At the ML-DFT (r2SCAN) level, Sr4In3Bi4MoPt8 [Pnma] shows a real part of the dielectric function at 633 nm of -2.4.
At the ML-r2SCAN with HSE06 band edges level, the Ge(001)–TiPdGe interface (remark: this method failed a lab check) shows a p-type Schottky barrier height of 0.10 eV.
At the ML-DFT (r2SCAN) level, orthorhombic HfCrAl [Imma] shows a tensile modulus of 193 GPa.
At the ML-r2SCAN+rVV10 level, tetragonal Sr4MnAg5Sb7 [P4_2/nmc] shows a DOS spin polarization at E_F of 13 %.